1. Na6CdI8 (Fm-3m), Li on Cd's site, in the growth that favours it most: ML-r2SCAN with HSE06 band edges (remark: further charges may be stable) E_f(q = -1, E_F = E_VBM) 2.20 eV
2. MgZn₃TeS₅ (P1), In on the Te site (In_Te), in the growth environment that most promotes this defect: ML-r2SCAN with HSE06 band edges (remark: further charges may be stable) E_f(q = -1, E_F = E_VBM) 2.36 eV
3. Ca₃AlP₃ (Pnma), H in an interstitial position (Hᵢ), in the growth environment that most promotes this defect: ML-r2SCAN with HSE06 band edges (remark: further charges may be stable) E_f(q = -1, E_F = E_VBM) 2.47 eV
4. nickel pyrovanadate (Ni₂V₂O₇) (C2/c), Nb on the vanadium site (Nb_V), in the growth environment that most promotes this defect: ML-r2SCAN with HSE06 band edges (remark: further charges may be stable) E_f(q = -1, E_F = E_VBM) 5.06 eV
5. strontium yttrium oxide (SrY₂O₄) (Cmcm), Mg on the Y site (Mg_Y), in the growth environment that most promotes this defect: ML-r2SCAN with HSE06 band edges (remark: further charges may be stable) E_f(q = -1, E_F = E_VBM) 2.89 eV
6. Zn₄TeSe₃ (P-43m), Li on the Zn site (Li_Zn), in the growth environment that most promotes this defect: ML-r2SCAN+rVV10 with HSE06 band edges (remark: further charges may be stable) E_f(q = -1, E_F = E_VBM) 1.14 eV
7. aluminum nitride (AlN) (P6₃mc), Cr on the Al site (Cr_Al), in the growth environment that most promotes this defect: ML-r2SCAN with HSE06 band edges (remark: further charges may be stable) E_f(q = -1, E_F = E_VBM) 5.69 eV
8. CsRbInSb2 (Pnma), Cs vacancy, in the growth that favours it most: ML-r2SCAN+rVV10 with HSE06 band edges (remark: further charges may be stable) E_f(q = -1, E_F = E_VBM) 1.37 eV
9. N6Sn5 (R-3c), C on Sn's site, in the growth that favours it most: ML-r2SCAN with HSE06 band edges (remark: further charges may be stable) E_f(q = -1, E_F = E_VBM) 4.57 eV
10. LiSc2TaO6 (R3), Li vacancy, in the growth that favours it most: ML-r2SCAN with HSE06 band edges (remark: further charges may be stable) E_f(q = -1, E_F = E_VBM) 3.02 eV
11. InScO₃ (Pnma), interstitial O (Oᵢ), in the growth environment that most promotes this defect: ML-r2SCAN with HSE06 band edges (remark: further charges may be stable) E_f(q = -1, E_F = E_VBM) 5.64 eV
12. IrPTe (Pbca), S on the P site (S_P), in the growth environment that most promotes this defect: ML-r2SCAN with HSE06 band edges (remark: further charges may be stable) E_f(q = -1, E_F = E_VBM) 3.00 eV
13. Al₃O₃N (R-3m), H in an interstitial position (Hᵢ), in the growth environment that most promotes this defect: ML-r2SCAN with HSE06 band edges (remark: further charges may be stable) E_f(q = -1, E_F = E_VBM) 6.71 eV
14. CaMn(AsO4)F (C2/c), Si on As's site, in the growth that favours it most: ML-r2SCAN with HSE06 band edges (remark: further charges may be stable) E_f(q = -1, E_F = E_VBM) 2.71 eV
15. CaInF₅ (C2/c), H in an interstitial position (Hᵢ), in the growth environment that most promotes this defect: ML-r2SCAN with HSE06 band edges (remark: further charges may be stable) E_f(q = -1, E_F = E_VBM) 7.52 eV
16. Rb₄V₂O₇ (P-3m1), vanadium on the O site, in the growth environment that most promotes this defect: ML-r2SCAN with HSE06 band edges (remark: further charges may be stable) E_f(q = -1, E_F = E_VBM) 7.56 eV
17. Hf₂TiS₆ (C2/m), Zr on the S site (Zr_S), in the growth environment that most promotes this defect: ML-r2SCAN+rVV10 with HSE06 band edges (remark: further charges may be stable) E_f(q = -1, E_F = E_VBM) 3.88 eV
18. double perovskite Sr₂YSbO₆, Ni on the O site (Ni_O), in the growth environment that most promotes this defect: ML-r2SCAN with HSE06 band edges (remark: further charges may be stable) E_f(q = -1, E_F = E_VBM) 7.05 eV
19. KLiSe (Cmcm), F on Se's site, in the growth that favours it most: ML-r2SCAN+rVV10 with HSE06 band edges (remark: further charges may be stable) E_f(q = -1, E_F = E_VBM) 5.02 eV
20. ZnGa₄P₄Te (R3m), Cr on the Zn site (Cr_Zn), in the growth environment that most promotes this defect: ML-r2SCAN with HSE06 band edges (remark: further charges may be stable) E_f(q = -1, E_F = E_VBM) 1.86 eV
21. Mg₂SiSe₄ (P2₁/m), Si monovacancy (V_Si), in the growth environment that most promotes this defect: ML-r2SCAN+rVV10 with HSE06 band edges (remark: further charges may be stable) E_f(q = -1, E_F = E_VBM) 3.38 eV
22. Ba2Sn3O8 (C2/m), N on O's site, in the growth that favours it most: ML-r2SCAN with HSE06 band edges (remark: further charges may be stable) E_f(q = -1, E_F = E_VBM) 5.13 eV
23. Hf2RhIrAs2 (Pm), Ge on As's site, in the growth that favours it most: ML-r2SCAN with HSE06 band edges (remark: further charges may be stable) E_f(q = -1, E_F = E_VBM) 0.41 eV
24. ZrF4 (P21/c), Nb on Zr's site, in the growth that favours it most: ML-r2SCAN with HSE06 band edges (remark: further charges may be stable) E_f(q = -1, E_F = E_VBM) 8.43 eV
25. AgBSe₂ (I-42d), Se monovacancy (V_Se), in the growth environment that most promotes this defect: ML-r2SCAN+rVV10 with HSE06 band edges (remark: further charges may be stable) E_f(q = -1, E_F = E_VBM) 3.58 eV
26. SbHg₂InS₄ (I-42m), Sb on the Hg site (Sb_Hg), in the growth environment that most promotes this defect: ML-r2SCAN with HSE06 band edges (remark: further charges may be stable) E_f(q = -1, E_F = E_VBM) 1.82 eV
27. rubidium cadmium chloride (RbCdCl₃) (Pnma), Li on the Cd site (Li_Cd), in the growth environment that most promotes this defect: ML-r2SCAN+rVV10 with HSE06 band edges (remark: further charges may be stable) E_f(q = -1, E_F = E_VBM) 2.71 eV
28. RhGeTe (Pbca), F on the Te site (F_Te), in the growth environment that most promotes this defect: ML-r2SCAN with HSE06 band edges (remark: further charges may be stable) E_f(q = -1, E_F = E_VBM) 2.62 eV
29. In3AsSe6 (P-1), interstitial H, in the growth that favours it most: ML-r2SCAN+rVV10 with HSE06 band edges (remark: further charges may be stable) E_f(q = -1, E_F = E_VBM) 2.54 eV
30. MgAl2S4 (Pnma), interstitial H, in the growth that favours it most: ML-r2SCAN with HSE06 band edges (remark: further charges may be stable) E_f(q = -1, E_F = E_VBM) 4.47 eV
31. CaMg₃(CO₃)₄ (R32), Co on the Mg site (Co_Mg), in the growth environment that most promotes this defect: ML-r2SCAN with HSE06 band edges (remark: further charges may be stable) E_f(q = -1, E_F = E_VBM) 5.43 eV
32. CaSnF₆ (R-3), O on the F site (O_F), in the growth environment that most promotes this defect: ML-r2SCAN with HSE06 band edges (remark: further charges may be stable) E_f(q = -1, E_F = E_VBM) 7.17 eV